# Properties predicted by machine learning for known or invented materials (not simulated directly)

- VGe₂ on AlN (0001): ML-r2SCAN interfacial energy γ 2.21 J/m^2
- TiNi₂Ga on diamond (111): ML-r2SCAN interfacial energy γ 3.12 J/m^2
- Ta₃B₄ on ZnO (000-1): ML-r2SCAN interfacial energy γ -0.53 J/m^2
- AuIn2 on Ga2AsSb(001): ML-r2SCAN interfacial energy γ 0.62 J/m^2
- Pd₂Ge on BAs (001): ML-r2SCAN interfacial energy γ 0.88 J/m^2
- WIr on Si(111), with segregated C: ML-r2SCAN interfacial energy γ 0.30 J/m^2
- Os on AlGaAs2(001): ML-r2SCAN interfacial energy γ 2.01 J/m^2
- Mg₃La on CdTe (001): ML-r2SCAN interfacial energy γ -1.05 J/m^2
- VPt on Ga₂AsP (001): ML-r2SCAN interfacial energy γ 0.85 J/m^2
- Sb on ZnO (0001): ML-r2SCAN interfacial energy γ 0.91 J/m^2
- ErGa₃ on BP (001): ML-r2SCAN interfacial energy γ 0.76 J/m^2
- Fe₂B on GaN (10-10): ML-r2SCAN interfacial energy γ 3.15 J/m^2
- Ta₅Si₃ on c-BN (110): ML-r2SCAN interfacial energy γ 4.06 J/m^2
- V on ZnO (000-1): ML-r2SCAN interfacial energy γ -2.80 J/m^2
- Dy on CdSe (10-10): ML-r2SCAN interfacial energy γ -3.09 J/m^2
- Pt₂Te₃ on O-terminated diamond (001): ML-r2SCAN interfacial energy γ -0.80 J/m^2